Estimates for ideal, clean interfaces

ML-predicted r2SCAN+rVV10 run on cubic NdS (100)/InSe (0001) (P-6m2) interface (remark: this method failed a lab check: work of separation) finished: work of separation = 0.58 J m-2
ML-predicted r2SCAN+rVV10 run on F-43m NiMnSb(100) on P-3m1 CaMg2Bi2(0001) (remark: this method failed a lab check: work of separation) finished: work of separation = 1.75 J m-2
ML-predicted r2SCAN+rVV10 run on cubic Nb3Sn (110)/cubic C (110) interface (remark: this method failed a lab check: work of separation) finished: work of separation = 5.15 J m-2
ML-predicted r2SCAN+rVV10 run on hexagonal Os (0001)/cubic TmAu (111) interface finished: work of separation = 3.49 J m-2
ML-predicted r2SCAN+rVV10 run on Cmc21 MoP2(010) on P63mc GaN(10-10) (remark: this method failed a lab check: work of separation) finished: work of separation = 2.16 J m-2
ML-predicted r2SCAN+rVV10 run on V (110)/Zr-terminated orthorhombic perovskite-type SrZrO3 (101) interface (remark: this method failed a lab check: a work of adhesion's change between two substrates) finished: work of separation = 2.19 J m-2
ML-predicted r2SCAN+rVV10 run on rhombohedral RbTmO2 (10-11)/GaSe (0001) (P63/mmc) interface finished: work of separation = 0.26 J m-2
ML-predicted r2SCAN+rVV10 run on Pb(001) on B-ended TaB2(0001) (aluminium diboride structure) (remark: this method has passed no lab check, and failed one on pairs that react) finished: work of separation = 1.29 J m-2
ML-predicted r2SCAN+rVV10 run on cubic Ni (100)/hexagonal ZrTe (11-20) interface finished: work of separation = 2.88 J m-2
ML-predicted r2SCAN+rVV10 run on tetragonal CaWO4 (001)/tetragonal SrMoO4 (112) interface finished: work of separation = 0.92 J m-2
ML-predicted r2SCAN+rVV10 run on hexagonal LaZn5 (0001)/cubic TmTl (111) interface finished: work of separation = 2.49 J m-2
ML-predicted r2SCAN+rVV10 run on TiSi2 (010) (Cmcm)/trigonal HfTe2 (0001) interface finished: work of separation = 1.26 J m-2